compound & method & remark & work of separation [J/m²] \\
\hline
F-43m VFeSb(110) on F-43m InAs(110) & ML-r2SCAN+rVV10 & this method failed a lab check & 2.22 \\
V(100) grown on CuInSe2(110) & ML-r2SCAN+rVV10 & this method failed a lab check & 2.70 \\
rhombohedral MoS2(0001) grown on ScAs(100) & ML-r2SCAN+rVV10 & this method failed a lab check & 0.40 \\
Cmc21 Cs2Se3(010) on R-3c NdAlO3(11-20), fit 3 & ML-r2SCAN+rVV10 & this method failed a lab check & 0.50 \\
P-3m1 SiTe2(0001) on P-3m1 HfS2(0001), fit 2 & ML-r2SCAN+rVV10 & this method failed a lab check & 0.26 \\
Pbcn Rh2S3(010) on I4/mmm Bi2O2Se(112) & ML-r2SCAN+rVV10 & this method failed a lab check & 0.82 \\
La2BiO2(103) grown on SrTiN2(001) & ML-r2SCAN+rVV10 & this method failed a lab check & 0.91 \\
SiGe(110) grown on GeSb2Te4(0001) & ML-r2SCAN+rVV10 & this method failed a lab check & 0.57 \\
Pmc21 AlInN2(100) [wurtzite (11-20)] on I41/amd GdVO4(100) & ML-r2SCAN+rVV10 & this method failed a lab check & 1.45 \\
Pmmm KAuO2(010) on Pm-3m BaSnO3(100), fit 2 & ML-r2SCAN+rVV10 & this method failed a lab check & 0.76 \\
KI(100) grown on cubic ZnS(110) & ML-r2SCAN+rVV10 & this method failed a lab check & 0.20 \\
AgCl(110) grown on AlP(110) & ML-r2SCAN+rVV10 & this method failed a lab check & 1.50 \\